In place of calculations or measurements, all entries below give a machine-learned model's estimate of what the named method would yield. Some random noise has been added.

The value we adopt for the surrogate DFT-HSE06 binding energy (positive if they attract) (between neutral defects) of a Cl$_\text{i}$-Mg$_\text{Ge}$ pair in Ge is 1.99 eV.
Modelling Bi(0001) deposited over O at a dose of 1.4e15 cm^-2 on Pd2Si(0001) (remark: not checked against measurements) with surrogate DFT-r2SCAN, one finds that the relaxed separation work is 0.5 J/m².
Note that the surrogate DFT-HSE06 pair binding energy (neutral defects, energy cost of separating the pair) for the (Vac_O + Ru_Ge) complex in rutile germanium oxide (P4₂/mnm, No. 136) is 1.4 eV.
Applied to Al on Ga's site next to Te on O's site in β-Ga2O3 (C2/m), surrogate DFT-HSE06 gives the complex binding energy (neutral defects, isolated defects minus complex) as 0.3 eV.
In the case of Se occupying one Si site located at the Si(110)/Yb boundary (remark: an idealized interface), the segregation energy (minimum dopant energy over interface sites minus its energy within the semiconductor) from surrogate DFT-r2SCAN is -2.43 eV.
For a vacancy on the O sublattice neighboring Ga-site Ta in monoclinic Ga₂O₃, we find the surrogate DFT-HSE06 complex binding energy (neutral defects, positive = bound) to be about -0.5 eV.
For the binding energy of the complex (energy cost of separating the pair) for neutral defects for the complex formed by Si at the O position and Fe at an interstitial site in ferroelectric orthorhombic HfO2, the surrogate DFT-HSE06 value is 3.4 eV.
The value we adopt for the surrogate DFT-HSE06 pair binding energy (neutral defects, positive means attraction) of Bi_Ge-Cd_Ge in zinc-blende SiGe (F-43m, cubic, ordered alloy structure) is 1.25 eV.
The table lists the surrogate DFT-HSE06 attachment energy (one extra neutral interstitial joining a neutral cluster, positive if bound) for the Cu interstitial held at a monovacancy with four Sn substituted in its first shell in diamond-cubic Ge as 1.6 eV.
If surrogate DFT-r2SCAN is used for an overlayer of Ir(111) on Sr-terminated SrHfO3(010) with 1.0e15 Mg atoms per square centimetre at the buried interface (remark: not checked against measurements), the resulting relaxed separation work is 0.41 J/m².
The table lists the surrogate DFT-r2SCAN relaxed interfacial work of separation for Ag(111) on MgAl2O4(001) with 2.3 atoms of N per square nanometre trapped beneath the film (remark: not checked against measurements) as 0.26 J/m².
Turning to Sc at an interstitial site at the interface of Ge(001) with an overlayer of a-Lu2O3 (remark: an idealized interface; a learned potential made the glass), the surrogate DFT-r2SCAN dopant segregation energy (positive if the dopant prefers the semiconductor interior to every interface site) amounts to -4.16 eV.
Surrogate DFT-r2SCAN predicts the segregation energy (dopant energy at the best interface site minus that inside the semiconductor) for the a-SiO1.22N0.52/Si(001) heterointerface hosting an interstitial C atom (remark: an idealized interface; a learned potential made the glass) to be -1.25 eV.
